Estimated by a model fitted to DFT

estimated DFT-HSE06 gives the B-vacancy pair (B_Ga–V_O) in β-Ga2O3 (remark: shallow levels aren't counted) a transition level above valence band (+2/0) of 3.29 eV.

estimated DFT-HSE06 predicts that the Ca-Ca pair (Ca_Sc–Ca_Sc) in cubic Sc2O3 in Ia-3, no. 206 (remark: shallow levels aren't counted) has a transition level above valence band (+1/0) of 0.52 eV.

ML-estimated DFT-HSE06 predicts that Pd on Ge's site next to interstitial F in zinc-blende SiGe in F-43m (an ordered alloy) (remark: shallow levels aren't counted) has a transition level above valence band (0/-1) of 0.43 eV.

ML-DFT-HSE06 predicts that the S-N pair (S_O–N_i) in α-quartz SiO2 (remark: shallow levels aren't counted) has a transition level above valence band (+2/+1) of 1.11 eV.

surrogate DFT-HSE06 gives the F-Ni pair (F_O–Ni_i) in bixbyite Y2O3 (remark: shallow levels aren't counted) a transition level above valence band (+2/+1) of 2.72 eV.

surrogate DFT-HSE06 predicts that the P-H pair (P_Ga–H_i) in zinc-blende GaAs in F-43m, no. 216 (remark: shallow levels aren't counted) has a transition level above valence band (+1/-1) of 1.26 eV.

surrogate DFT-HSE06 gives O on S's site next to interstitial Cu in 2H-MoS2 in P63/mmc (remark: shallow levels aren't counted) a transition level above valence band (+1/0) of 1.15 eV.

ML-DFT-HSE06 gives the N-Pt pair (N_C–Pt_Si) in 4H-SiC in P6_3mc, no. 186 (remark: shallow levels aren't counted) a transition level above valence band (-1/-2) of 2.6 eV.

surrogate DFT-HSE06 predicts that the C-Li pair (C_Hf–Li_Zr) in hafnium zirconium oxide HfZrO4 in Pc, no. 7 (ordered alloy) (remark: shallow levels aren't counted) has a transition level above valence band (-1/-3) of 1.86 eV.

estimated DFT-HSE06 gives the Co-H pair (Co_i–H_i) in zinc-blende InP in F-43m, no. 216 (remark: shallow levels aren't counted) a transition level above valence band (+2/0) of 0.78 eV.

surrogate DFT-HSE06 predicts that W on Ga's site next to a vacancy of Ga in wurtzite GaN in P63mc (remark: shallow levels aren't counted) has a transition level above valence band (-1/-2) of 3.02 eV.

surrogate DFT-HSE06 gives the Ge-vacancy pair (Ge_B–V_N) in hexagonal BN (remark: shallow levels aren't counted) a transition level above valence band (0/-1) of 4.26 eV.

estimated DFT-HSE06 predicts that the Ga-I pair (Ga_O–I_O) in anatase TiO2 (remark: shallow levels aren't counted) has a transition level above valence band (+4/+2) of 2.68 eV.

ML-estimated DFT-HSE06 predicts that the Hf-Li pair (Hf_Al–Li_Al) in sapphire (Al2O3) (remark: shallow levels aren't counted) has a transition level above valence band (+2/+1) of 0.26 eV.

estimated DFT-HSE06 predicts that the P-Ti pair (P_Ge–Ti_Ge) in alpha-quartz GeO2 (remark: shallow levels aren't counted) has a transition level above valence band (+1/-1) of 5.07 eV.

ML-estimated DFT-HSE06 gives the Ag-Fe pair (Ag_Zr–Fe_i) in monoclinic ZrO2 (remark: shallow levels aren't counted) a transition level above valence band (+1/0) of 1.27 eV.